Machine-learning estimates for materials that may not exist (not first-principles results)

Compound; Symmetry; Functional; Mean atomic volume [Å³/atom]
orthorhombic Hf2CoNiGa4; Amm2; ML-r2SCAN; 14.9
orthorhombic Pd4FeRe3; Pmmm; ML-r2SCAN; 14.4
tetragonal GaTi4Ge3Te4; P-42m; ML-r2SCAN; 21.0
hexagonal Fe16GaC8Al7; P-6m2; ML-r2SCAN; 10.3
cubic MgHfRhZn; F-43m; ML-r2SCAN; 16.4
tetragonal LaY4S3; I4/mmm; ML-r2SCAN+rVV10; 24.6
rhombohedral Sr4Ag4AlSb3S12; R3; ML-r2SCAN; 25.3
triclinic KLaTl4I8; P1; ML-r2SCAN+rVV10; 43.5
cubic Ta2Ir6B; Fm-3m; ML-r2SCAN; 14.1
monoclinic C6H4N6; P2_1/c; ML-r2SCAN+rVV10; 10.02
rhombohedral Ca4Ag4BAs3Se12; R3; ML-r2SCAN; 26.5
rhombohedral CdSn4Se5; R-3m; ML-r2SCAN+rVV10; 26.1